These calculated values have been blurred a little, so none is exact

1. rock-salt magnesium oxide, Ti atom occupying a Mg lattice site (Ti(Mg)): approximate HSE double donor level (+2/+1) above Ev 3.26 eV
2. wurtzite AlN (space group P63mc), Sc on Al's site next to Si on Al's site: approximate HSE acceptor level (0/-1) above Ev 5.4 eV
3. HfZrO4 (space group Pc), C on O's site next to Y on Hf's site, an ordered alloy: approximate HSE double acceptor level (-1/-2) above Ev 3.56 eV
4. CuAu-type InGaAs2, vacancy-Be pair (V(In)–Be(Ga)), alloy in an ordered configuration: approximate HSE (remark: Be_Ga–v_In(-3) can rearrange into a lower defect; Be_Ga–v_In can rearrange into a lower defect; at or just beyond a band edge in HSE06) triple acceptor level (-2/-3) above Ev 0.6 eV
5. zinc-blende gallium phosphide, vacancy-vacancy pair (V(P)–V(Ga)): approximate HSE triple acceptor level (-2/-3) above Ev 1.65 eV
6. polar orthorhombic hafnium oxide (space group Pca21), O-O pair (O(i)–O(i)): approximate HSE transition level (+2/0) above Ev 0.44 eV
7. sapphire (alumina), H-Si pair (H(i)–Si(Al)): approximate HSE (remark: Si_Al–H_i(-2) has rearranged away from the named sites) double acceptor level (-1/-2) above Ev 6.64 eV
8. tetragonal rutile tin dioxide, H-N pair (H(i)–N(O)): approximate HSE donor level (+1/0) above Ev 0.87 eV
9. beta-gallium oxide, S-Mg pair (S(O)–Mg(Ga)): approximate HSE transition level (+1/-1) above Ev 2.25 eV
10. alpha-quartz silica, H-vacancy pair (H(i)–V(O)): approximate HSE (remark: v_O–H_i(+3) is lower with its parts further apart; v_O–H_i(+3) may not be converged) transition level (+3/+1) above Ev 1.29 eV
11. monoclinic zirconia (space group P21/c), La-Cl pair (La(Zr)–Cl(O)): approximate HSE transition level (+4/+2) above Ev 0.41 eV
12. alpha-gallium nitride, Li-Fe pair (Li(Ga)–Fe(Ga)): approximate HSE donor level (+1/0) above Ev -0.73 eV
13. 4H-silicon carbide, C-Mg pair (C(i)–Mg(Si)): approximate HSE (remark: Mg_Si–C_i can rearrange into a lower defect) acceptor level (0/-1) above Ev 1.9 eV
14. hexagonal germanium dioxide, P-Al pair (P(Ge)–Al(Ge)): approximate HSE (remark: the host may rearrange around Al_Ge–P_Ge(-2); Al_Ge–P_Ge(-2) may not be converged; at or just beyond a band edge in HSE06) transition level (0/-2) above Ev 5.54 eV
15. bixbyite indium oxide (space group Ia-3), Mg atom occupying an In lattice site (Mg(In)): approximate HSE (remark: the host may rearrange around Mg_In(+1)) donor level (+1/0) above Ev 0.78 eV
16. silicon-I, Si-Sb pair (Si(i)–Sb(Si)): approximate HSE (remark: Sb_Si–Si_i(+1) is lower with its parts further apart) donor level (+1/0) above Ev 1.26 eV